A fitted model's guesses for known or invented materials.

## BaF10Si2 (C2/c, monoclinic)
ML-r2SCAN results
first moment of the normalized phonon density of states: 377 cm-1

## BiFeScY2 (Cmce, orthorhombic)
ML-r²SCAN+rVV10 results
FM stabilisation energy against the most favourable competing order: -5 meV per magnetic atom

## Ti3CrGa3MoAu (P2)
ML-r2SCAN results
colour parameter L*: 78.2

## TmMo2Zr4 (I4/mmm)
ML-r2SCAN results
reflectance (λ = 633 nm): 56.0 %

## F4O4TeZn3 (I4/mmm, tetragonal), at 300 K
ML-r²SCAN+rVV10 results
κ-weighted median phonon relaxation time: 4.8 ps

## Ba3HgPt (P2_1/m, monoclinic)
ML-r2SCAN results
α_s (opaque sample): 49.8 %

## Ag14LaSi7Zn13Zr7 (R-3m, rhombohedral)
ML-r2SCAN results
minimum Drude plasma frequency over polarization directions: 2.11 eV

## Au3Mn2Mo6Re (Cm, monoclinic)
ML-r2SCAN results
spectral width of the hyperbolic regime: 0.000 eV

## orthorhombic magnesium tin nitride
ML-r²SCAN shifted to the HSE06 gap results
refractive index along the c axis at 589 nm: 2.41

## AsBaO6P (P312, trigonal), at 300 K
ML-r2SCAN results
volumetric specific heat at constant volume: 2.12 MJ/(m³ K)

## Al2Ba2CoO6 (C2/m, monoclinic)
ML-r²SCAN+U results
first moment of the normalized phonon density of states: 348 cm-1

## Zr3InSN (P-3m1)
ML-r2SCAN results
D(E_F): 0.369 per eV per atom